Approximate values: calculated results with some random noise added.

When a Σ19(331) grain boundary in Rh with S at interstitial site 1 is treated with approximate r2SCAN (Ansatz, on a learned potential's structure, grain ang: 18, mesh ang: 32, relaxed ang: 12), the segregation energy per defect is -1.44 eV.
Here the segregation energy per defect for the Ru (10-13) GB decorated with S on the dilated substitutional site is given by approximate r2SCAN (Ansatz, on a learned potential's structure, coarse mesh) as about -0.6 eV.
In this work, the segregation energy per defect for the C-segregated Σ3(112) Mo GB (3-fold cell, interstitial site 2) at the approximate r2SCAN (VASP, on a learned potential's structure, cutoff ev: 450, mesh ang: 32, semicore: True) level is about -1.69 eV.
For Mo Σ5(310) GB + 2 C_i (sites 1, 2) in a ×2 cell, approximate r2SCAN (Ansatz, relaxing) gives the segregation energy per defect as -1.90 eV.
Density functional theory with approximate DFT-r2SCAN puts the segregation energy per defect for the copper Σ5(210) boundary with an interstitial carbon impurity at site #1 at about -0.99 eV.
For a (11-23) grain boundary in Ru with S in hole 2 and S in hole 3, we find the approximate DFT-r2SCAN segregation energy per defect to be -2.3 eV.
Note that the approximate r2SCAN (Ansatz, on a learned potential's structure, mesh ang: 32) segregation energy per defect for a (11-24) grain boundary in Ru, second form, with its roomy atom taken out and its tight atom taken out is about -1.62 eV.
Modelling the Mo Σ5(310) grain boundary with substitutional B at the tight site with approximate LDA (VASP, on a learned potential's structure, mesh ang: 32), one finds that the segregation energy per defect is -3.77 eV.
